Predictions of a model fitted to DFT for real and hypothetical materials (not simulated directly):

C3 Gd4 Ge3 O26 Si4 (I-4m2), carbon interstitial, under the most favorable growth conditions for the defect / ML-r²SCAN with HSE06 band edges (remark: further charges may be stable) / formation energy with Fermi level in mid gap: 4.73 eV
In1 N1 Ti2 Zr1 (P4/mmm) / ML-DFT (r2SCAN) / plasma frequency: 1.66 eV
potassium hexachlorostannate (110) (Fm-3m) on copper niobium selenide (110) (P-43m) / ML-r²SCAN+rVV10 with HSE06 band edges / valence offset (film less substrate): -3.03 eV
zirconium(0001) (P63/mmc) deposited on copper gallium sulfide (110) (I-42d) / ML-r²SCAN+rVV10 with HSE06 band edges (remark: this method failed a lab check) / electron barrier: 0.68 eV
Cd4 S1 Se3 (Pmm2), selenium-on-cadmium antisite / ML-r²SCAN+rVV10 with HSE06 band edges (remark: further charges may be stable) / transition level above valence band (0/-1): 1.54 eV
Ho2Ru2O7 (Fd-3m) / ML-DFT (r2SCAN) / hole mass: 2.16 m_e
Ge1 Ni1 Th1 (P4/nmm) / ML-DFT (r2SCAN) / predicted band gap: 0.00 eV
Cs3 Se4 Ta1 (Pnma), neutral vacancy on the selenium sublattice, Se-rich chemical potentials / ML-DFT (r2SCAN) / defect formation energy: 3.87 eV